ML estimates for known or invented materials (not calculations):

At the ML-r2SCAN level, the (201) face of zirconium iron arsenide (ZrFe4As2) (P4_2/mnm, No. 136) shows a vacuum work function of 4.3 eV.

At the ML-r2SCAN+rVV10 level, Ag2CdSnSeTe3 (Cm) (remark: without LO-TO splitting) shows a top zone-centre optical mode of 209 cm^-1.

At the ML-HSE06 level, the (100) face of CaBiO(PO4) (P-1, No. 2) (from the bulk band edges) shows an ionization energy of 6.4 eV.

According to ML-r2SCAN+rVV10, the germanium–tellurium anti-site defect pair in Ga2GeTe (I-42d, No. 122) (charge: 0) has a ΔE for site exchange of a nearby atom pair of 0.7 eV.

According to ML-r2SCAN+rVV10, glassy 87ZnO-13SnO2 (mol%) (remark: a learned potential made the glass) has an E-modulus of 98 GPa.

According to an ML model of the study of adsorption in HSE06+D4 (starting from r2SCAN's structures), the (0001) face of Sr-Ni-Cu compound Sr2Ni2Cu (R-3m, No. 166) has an energy of adsorption of CO from the D4-corrected HSE06 hybrid functional of -0.9 eV.

According to ML-r2SCAN, a ScPd2Ga contact to AlGaN2 (10-10) has an energy per unit interface area of 0.4 J m⁻².

According to ML-r2SCAN+rVV10, bismuth lead selenide (Bi2PbSe4) (Pnma, No. 62) has a bulk modulus B of 40 GPa.

According to ML-r2SCAN with HSE06's shift, amorphous Ga19Te81 (remark: a learned potential made the glass; this method failed a lab check) has a predicted Tauc gap energy E_T of 0.6 eV.

At the ML-r2SCAN+rVV10 level, a tetragonal FeGa3 (101)/trigonal BaSb2O6 (11-20) junction (remark: this method failed a lab check) shows a work of separation per unit area of 2.2 J m⁻².

At the ML-r2SCAN level, yttrium hafnium sulfide (Y2HfS5) (C2/m, No. 12) shows a G-modulus of 28 GPa.

At the ML-r2SCAN+D3 level, glassy Sb25Ge21Ga9S45 (remark: a learned potential made the glass) shows an energy of formation of -0.2 eV atom⁻¹.